Estimates, from a fitted model

Table. ML-estimated bulk modulus B [GPa].
InTe0.693S0.297 is 33.7
Y3ReB10Pt6C3 is 228
AlLiC2 (#33) is 96
Zn0.96Mg0.04SiP2 is 94
I41/amd H2Te is 8.8
PdNiO3 is 180
Pr1.6Gd0.4BiO2 (#139) is 67
Mg0.8Fe0.2S is 72
Al6Rb3ClO10 is 71
Tm2CdSi2 is 91
LaGa3As2O11 is 106
NiZnHo is 85
EuRb6H2SeO8 is 32.6
CeRh2Mn2 is 118
Ge0.42Sn0.58Se is 37.4
Tb0.48Sr0.52MnO3 (#62) is 163
Co4Si2O9H2 is 101
SeO is 18.6
Y3Dy is 40.4
V2CS is 198
AlC2 is 135
PdCu2 is 156
InSe2O5F is 30.3
Mn3.19Sn0.81 is 76